Rough figures, taken from calculations and perturbed at random

Task: estimate the approximate DFT (r2SCAN) result for Sn migration by the vacancy mechanism in HfO2 in Pca21 (polar orthorhombic, on Hf's site, paired with a vacancy of Hf, charge -4) (remark: The r2SCAN search in the smaller supercell gave a path whose top lies 0.5 eV above this path's highest saddle in that same cell; The r2SCAN search in 96 sites also met a path whose top is at only about 2.2 eV).
Answer: migration energy along [0 0 1] 2.46 eV